ML-r²SCAN predicts that Os2B3 in P6_3/mmc has a bulk modulus of 350 GPa. ML-r²SCAN predicts that Si8Ge3C9 in I-4m2 has a mean lattice thermal conductivity with one isotope of each element at 300 K by the Boltzmann equation in r2SCAN of 164 W/(m K). ML-r2SCAN with HSE06 band edges predicts that MgAg on 4H-SiC(0001) (remark: this method failed a lab check) has an electron barrier of 1.43 eV. ML-r²SCAN gives Zn2ZrO4 in C2/m a mean electron effective mass of 0.43 electron masses. ML-r²SCAN gives amorphous 29Nb2O5–51.6TiO2–19.4MgO (mol%) (remark: a learned potential made the glass) a static dielectric constant of 24.9. ML-r²SCAN gives NbFeGaC in P-3m1 a bulk modulus of 176 GPa. ML-r2SCAN with HSE06 band edges gives the In_Cd defect in cadmium silicon phosphide (CdSiP2) in I-42d (remark: further charges may be stable) a transition level above valence band (+1/0) of 2.00 eV. ML-r²SCAN predicts that Ga5Pb2O6 in P-31m has a resistivity at 300 K of 27.6 μΩ cm. ML-r2SCAN+rVV10 predicts that H23C30Br2N9 in R-3m has a hole mass of 5.2 m_e. ML-r2SCAN+rVV10 predicts that the neutral V_S defect in Sr5GeS4 in I4/m (S-rich growth conditions) has a formation energy of 5.14 eV. ML-r2SCAN with HSE06's shift predicts that amorphous La76Si16B8 oxynitride with 5% N (remark: a learned potential made the glass; this method failed a lab check) has a predicted Tauc gap of 4.53 eV. an ML model of a dielectric-dependent hybrid with spin–orbit coupling gives AgTa0.25Nb0.75O3/LaGa0.25Sc0.75O3 on SrHf0.25Ge0.75O3(001) (remark: this method failed a lab check) a hole barrier from the first layer into the second of 0.80 eV. ML-HSE06 with spin–orbit coupling predicts that the In0.25Ga0.75As0.3125Sb0.6875/AlxGa1−xSb (x = 0.9375) heterojunction (substrate: GaSb(001)) (remark: this method failed a lab check) has an electron barrier from the first layer into the second of 0.85 eV. an ML model of the study of a defect (r2SCAN, against HSE06's band edges, with one trapped carrier's self-interaction removed) predicts that the Y_Ca defect in calcium selenate (CaSeO4) in Cmce (remark: further charges may be stable) has a defect's formation energy in mid-gap, under the growth that favours it of 0.29 eV. ML-r2SCAN+rVV10 predicts that amorphous Zr55As22Mg23 oxide (remark: a learned potential made the glass) has a density of 4.83 g/cm³. ML-r2SCAN+rVV10 gives CoAsS4 (101) in P-1 a surface energy of 0.18 J/m².